# Values estimated by a neural network for materials that may not exist (not calculations)

Q: What does ML-HSE06 + spin-orbit coupling give for In0.8125Al0.1875Sb/MgSe on InP(001)?
A: The estimated second layer's gap is 3.56 eV.

Q: What does ML-HSE06 + spin-orbit coupling give for In0.4375Al0.5625As0.375Sb0.625/In0.4375Al0.125Ga0.4375As on InP(001)?
A: The estimated second layer's gap is 0.84 eV.

Task: estimate the ML-HSE06 + spin-orbit coupling result for In0.6875Al0.3125As/AlAs0.5625Sb0.4375 on GaAs(110).
Answer: estimated second layer's gap 1.06 eV

Task: estimate the ML-HSE06 + spin-orbit coupling result for the Ga0.75In0.25As/ZnSe heterojunction, coherently strained to (001)-oriented ZnS0.5Se0.5.
Answer: estimated second layer's gap 2.31 eV

Q: What does ML-HSE06 + spin-orbit coupling give for Si0.625Ge0.3125Sn0.0625/Si on Si0.75Ge0.25(001)?
A: The estimated second layer's gap is 0.96 eV.

Task: estimate the ML-HSE06 + spin-orbit coupling result for the GaP0.3125As0.6875/Al0.5625Ga0.4375As0.8125Sb0.1875 heterojunction, coherently strained to (001)-oriented GaAs.
Answer: estimated second layer's gap 1.52 eV

Task: estimate the ML-HSE06 + spin-orbit coupling result for Al0.625Ga0.375As/Al0.75Ga0.25As0.625P0.375 on GaAs(110).
Answer: estimated second layer's gap 1.98 eV

Task: estimate the ML-HSE06 + spin-orbit coupling result for the In0.3125Al0.6875As0.5P0.5/GaP0.5As0.5 heterojunction, coherently strained to (001)-oriented Al0.9375Ga0.0625As.
Answer: estimated second layer's gap 1.67 eV

Task: estimate the ML-HSE06 + spin-orbit coupling result for the Al0.25In0.75As/AlSb heterojunction, coherently strained to (001)-oriented In0.375Al0.625Sb.
Answer: estimated second layer's gap 1.32 eV

Task: estimate the ML-HSE06 + spin-orbit coupling result for the CdS/ZnSe0.25S0.75 heterojunction, coherently strained to (001)-oriented In0.375Al0.625As.
Answer: estimated second layer's gap 2.13 eV

Task: estimate the ML-HSE06 + spin-orbit coupling result for the ZnTe/In0.125Ga0.875As0.75P0.25 heterojunction, coherently strained to (110)-oriented InP.
Answer: estimated second layer's gap 0.622 eV

Q: What does ML-HSE06 + spin-orbit coupling give for Al0.3125Ga0.6875As/In0.25Al0.4375Ga0.3125As on GaAs(001)?
A: The estimated second layer's gap is 1.62 eV.

Task: estimate the ML-HSE06 + spin-orbit coupling result for the Ge0.90625Si0.09375/ZnTe0.5625S0.4375 heterojunction, coherently strained to (001)-oriented In0.375Al0.625As.
Answer: estimated second layer's gap 1.98 eV

Q: What does ML-HSE06 + spin-orbit coupling give for the Ga0.9375Al0.0625As/GaAs heterojunction, coherently strained to (110)-oriented Al0.9375Ga0.0625P?
A: The estimated second layer's gap is 1.26 eV.

Q: What does ML-HSE06 + spin-orbit coupling give for the Ga0.25Al0.75As/In0.0625Al0.3125Ga0.625As0.5P0.5 heterojunction, coherently strained to (001)-oriented GaAs?
A: The estimated second layer's gap is 1.90 eV.

Q: What does ML-HSE06 + spin-orbit coupling give for GaSb/In0.3125Al0.6875As on InAs0.9375Sb0.0625(001)?
A: The estimated second layer's gap is 1.10 eV.

Q: What does ML-HSE06 + spin-orbit coupling give for the AlSb0.5625As0.4375/Al0.0625Ga0.9375Sb heterojunction, coherently strained to (001)-oriented InP?
A: The estimated second layer's gap is 0.72 eV.

Q: What does ML-HSE06 + spin-orbit coupling give for the In0.25Ga0.75As0.3125Sb0.6875/Al0.125In0.875As heterojunction, coherently strained to (001)-oriented InP?
A: The estimated second layer's gap is 0.614 eV.

Q: What does ML-HSE06 + spin-orbit coupling give for the Ga0.4375In0.5625As/InP0.125As0.875 heterojunction, coherently strained to (110)-oriented GaSb?
A: The estimated second layer's gap is 0.333 eV.

Task: estimate the ML-HSE06 + spin-orbit coupling result for the Al0.375Ga0.625As0.4375P0.5625/Zn0.4375Cd0.5625S0.6875Te0.3125 heterojunction, coherently strained to (110)-oriented Al0.8125Ga0.1875P.
Answer: estimated second layer's gap 1.20 eV

Q: What does ML-HSE06 + spin-orbit coupling give for the AlAs/MgSe heterojunction, coherently strained to (001)-oriented GaAs?
A: The estimated second layer's gap is 3.31 eV.

Q: What does ML-HSE06 + spin-orbit coupling give for the Ga0.125In0.875As/AlSb heterojunction, coherently strained to (001)-oriented GaAs0.125Sb0.875?
A: The estimated second layer's gap is 1.36 eV.

Task: estimate the ML-HSE06 + spin-orbit coupling result for Al0.625Ga0.375Sb/In0.125Al0.75Ga0.125Sb on GaSb(001).
Answer: estimated second layer's gap 1.29 eV

Q: What does ML-HSE06 + spin-orbit coupling give for GaAs0.4375Sb0.5625/Zn0.625Cd0.375S0.5Te0.5 on AlAs(001)?
A: The estimated second layer's gap is 1.69 eV.

Q: What does ML-HSE06 + spin-orbit coupling give for In0.625Ga0.375As/In0.4375Ga0.5625Sb on InP(001)?
A: The estimated second layer's gap is 0.315 eV.

Task: estimate the ML-HSE06 + spin-orbit coupling result for the Ga0.3125Al0.6875As/In0.1875Ga0.8125As0.25P0.75 heterojunction, coherently strained to (110)-oriented GaAs.
Answer: estimated second layer's gap 1.76 eV

Task: estimate the ML-HSE06 + spin-orbit coupling result for GaAs0.25Sb0.75/In0.5Ga0.5As0.5625P0.4375 on AlSb(001).
Answer: estimated second layer's gap 0.353 eV

Task: estimate the ML-HSE06 + spin-orbit coupling result for the GaAs/Al0.5625Ga0.4375As0.125Sb0.875 heterojunction, coherently strained to (001)-oriented InAs.
Answer: estimated second layer's gap 1.27 eV

Q: What does ML-HSE06 + spin-orbit coupling give for the GaSb0.4375As0.5625/In0.1875Al0.1875Ga0.625As heterojunction, coherently strained to (110)-oriented InP?
A: The estimated second layer's gap is 0.84 eV.

Q: What does ML-HSE06 + spin-orbit coupling give for In0.25Al0.1875Ga0.5625As/Al0.375Ga0.625As on GaAs(110)?
A: The estimated second layer's gap is 1.83 eV.

Task: estimate the ML-HSE06 + spin-orbit coupling result for the GaSb0.3125As0.6875/GaAs0.5625P0.375Sb0.0625 heterojunction, coherently strained to (001)-oriented GaAs.
Answer: estimated second layer's gap 1.49 eV

Task: estimate the ML-HSE06 + spin-orbit coupling result for the ZnTe/In0.8125Al0.1875As0.6875Sb0.3125 heterojunction, coherently strained to (110)-oriented Hg0.625Zn0.375Te.
Answer: estimated second layer's gap 0.186 eV